Q: What does ML-r²SCAN give for ordered Zr0.5Ti1.5PbN (P63mc)?
A: The reflectivity (550 nm) is 54 %.

Task: estimate the ML-r²SCAN result for PrNi2Ge2 (I4/mmm).
Answer: reflectivity (550 nm) 38 %

Task: estimate the ML-r²SCAN result for Al3Ca7Pt14Sn7Ta (I4/mmm).
Answer: reflectivity (550 nm) 53 %

Task: estimate the ML-r²SCAN result for As2Pd2PrSr (P-31m).
Answer: reflectivity (550 nm) 41 %

Q: What does ML-r²SCAN give for AgIn9Pd3Sr12Y4 (P2/m)?
A: The reflectivity (550 nm) is 52 %.

Task: estimate the ML-r²SCAN result for I3O4PuRh3Se (P4/nmm).
Answer: reflectivity (550 nm) 30 %

Q: What does ML-r²SCAN give for NiPt3Sb2 (Cmmm)?
A: The reflectivity (550 nm) is 61 %.

Task: estimate the ML-r²SCAN result for As2Cu3NiRh3Sn (P4mm).
Answer: reflectivity (550 nm) 52 %